| Crystal | Space group | Case | Functional | Remark | Result |
|---|---|---|---|---|---|
| Fe3Co3Pt2 | Amm2 | (100) surface | an ML model of the study of adsorption in HSE06+D4 (starting from r2SCAN's structures) | - | HSE06-D4 Ead of H -0.75 eV |
| F-43m AlSb(110) on R-3m Ge4As2Te7(0001) | - | - | ML-r2SCAN+rVV10 | this method failed a lab check | work of separation 0.31 J/m2 |
| AlPO4 | P3121 | Mg on Al's site | ML-r2SCAN with HSE06 band edges | further charges may be stable | (0/-) defect level above the top of the valence band 2.25 eV |
| BaY7H8C8O24 | P21/c | - | ML-r2SCAN+U+rVV10 | - | predicted band-gap energy 2.60 eV |
| non-crystalline silicon-antimony-selenium (8 at.% Si, 16 at.% Sb and 76 at.% Se) | - | - | an ML model of a learned potential | - | mass density ρm 4.40 g cm⁻³ |
| Cr3Ir5 | Amm2, No. 38 | (100)-oriented surface | ML-DFT-PBEsol | - | work function φ 4.95 eV |
| K2BaGeO4 | I-42m, No. 121 | vacant K site | ML-r2SCAN with HSE06 band edges | further charges may be stable | (0/-) defect level above the top of the valence band 1.21 eV |
| La2AsSe | R3m, No. 160 | - | ML-r2SCAN+rVV10 | - | formation energy per atom -2.05 eV/atom |
| non-crystalline Si35.3Bi6.2O15.8N42.7 | - | - | ML-DFT-r2SCAN | a learned potential made the glass | ε(0) 9.7 |
| 1L platinum ditelluride supported on cobalt disilicide (110) | - | - | ML-r2SCAN+rVV10 with HSE06 band edges | this method failed a lab check | electron injection barrier 0.89 eV |
| amorphous Sn61Mg18Zr16Zn5 oxide | - | - | ML-r2SCAN+rVV10 | a learned potential made the glass | E_form -2.24 eV/atom |
| CeV2Al20 | Fd-3m | - | ML-DFT-r2SCAN | - | plasma energy 2.57 eV |
| RbU2ClO8 | C2/m, No. 12 | - | ML-DFT-r2SCAN | - | predicted band-gap energy 1.57 eV |
| LiCd2AlO4 | I-42m, No. 121 | In atom occupying a Cd lattice site | ML-r2SCAN with HSE06 band edges | further charges may be stable | (0/-) defect level above the top of the valence band 3.18 eV |
| TiIr | P4/mmm, No. 123 | (Ir_Ti + Ti_Ir) defect complex, charge: 0 | ML-DFT-r2SCAN | - | formation energy of a close antisite pair 1.88 eV |
| La2Pb5Sn3 | P4/mmm, No. 123 | (110)-oriented surface | an ML model of the study of adsorption in HSE06 (starting from r2SCAN's structures) | - | ΔE_H* (HSE06) 0.13 eV |
| lanthanum scandate/LaGaxIn1−xO3 (x = 0.5) interface on a (001) NaNbO3 substrate | - | - | an ML model of a dielectric-dependent hybrid + spin-orbit coupling | this method failed a lab check | conduction band discontinuity ΔEc (positive if higher in LaGa0.5In0.5O3) -0.83 eV |
| LiAg2VO4 | C2221, No. 20 | - | ML-DFT-r2SCAN | - | shear modulus μ 16.1 GPa |
| gallium antimonide (110) with a tantalum digermanide overlayer | - | - | ML-DFT-r2SCAN | - | γ_int 1.15 J/m2 |
| SrMoO4 | P21/c, No. 14 | H at an interstitial site | ML-DD-RSH-CAM | further charges may be stable | (0/-) defect level above the top of the valence band 6.47 eV |
| Pm-3m TlCl(110) on P4/nmm WO3(001) | - | - | ML-r2SCAN+rVV10 with HSE06 band edges | - | valence band discontinuity ΔEv (positive if higher in TlCl) 1.86 eV |
| CsAcTe2 | P63/mmc, No. 194 | - | ML-r2SCAN+rVV10 | - | predicted band-gap energy 2.14 eV |
| interface between MoMn and amorphous hafnium silicate | - | - | ML-DFT-r2SCAN | a learned potential made the glass; this method failed a lab check | effective work function (EWF) 4.20 eV |
| Sc4Zr4C7 | I-42m, No. 121 | - | ML-DFT-r2SCAN | - | formation energy per atom -0.74 eV/atom |